Predictions of a model fitted to DFT for materials that may not exist.

ML-HSE06 run on BaGe₇P₁₀ in #1, point defect Geᵢ (remark: further charges may be stable) finished: transition level above valence band (+1/0) = 1.13 eV
ML-r2SCAN with HSE06's shift run on amorphous Sn43Zn39W18 oxide (remark: a learned potential made the glass; this method failed a lab check) finished: estimated Tauc gap = 3.29 eV
ML-DD-RSH-CAM run on BiSb7Te12 in C2/m, Sn on Sb's site (remark: further charges may be stable) finished: transition level above valence band (0/-1) = 0.00 eV
ML-r2SCAN+rVV10 with HSE06 band edges run on Pb(001) on YAlO3(100) (orthorhombic perovskite structure) finished: electron barrier = 3.21 eV
ML-r2SCAN+U run on AgCoF₃ in #14 finished: estimated band gap = 1.99 eV
ML-r2SCAN run on Na₄O₆P₂ in #12, at T = 300 K finished: isotopically pure lattice thermal conductivity = 2.35 W/(m K)
ML-r2SCAN+rVV10 run on CdK₂S₄Th in #10 finished: mean linear thermal expansion at 300 K = 17.1 ppm/K
ML-r2SCAN run on nickel/O-terminated diamond(111) Schottky contact finished: interface energy = -2.07 J/m²